At the ML-r2SCAN level, FeSe2 (Pnnm) (remark: without LO-TO splitting) shows a top zone-centre optical mode of 320 cm-1.
According to ML-r2SCAN, germanium dissolved at low concentration in A15 tungsten has a heat of solution ΔH_sol from the pure element of 0.83 eV.
According to ML-r2SCAN, indium dissolved at low concentration in manganese (I4̄3m, #217) has a heat of solution ΔH_sol from the pure element of -0.15 eV.
At the ML-r2SCAN level, Ag16Ga7Al8AsS32 (I-4) shows an estimated bandgap energy of 1.32 eV.
At the ML-r2SCAN level, the CSb₇ (0001) surface (P3̄m1, #164) shows a work function of 4.26 eV.
According to ML-r2SCAN, Mg and Ca on each other's sites in CaMg2Bi2 (P3m1) (charge: 0) has a defect formation energy E_form of a closely spaced antisite pair of 1.15 eV.
According to ML-G0W0 with spin-orbit coupling, ZnIn2Se3 (C2/m) has an estimated bandgap energy of 1.98 eV.
According to ML-r2SCAN, P₂Pd₂U (I4/mmm, #139) has a bulk elastic modulus of 140 GPa.
At the ML-r2SCAN level, F₆HN (F4̄3m, #216) shows an electronic dielectric permittivity εel (r2SCAN meta-GGA) of 1.98.
According to ML-HSEsol, Ag₃F₇Mn (P4/mbm, #127) has an estimated bandgap energy of 2.43 eV.
At the ML-r2SCAN level, the La₃NZn (011̄8) surface (R3̄c, #167) shows a surface energy per unit area of 0.86 J/m².
According to ML-r²SCAN+rVV10, amorphous Ge13Te87 (remark: a learned potential made the glass) has a Young's modulus (Y) of 19.0 GPa.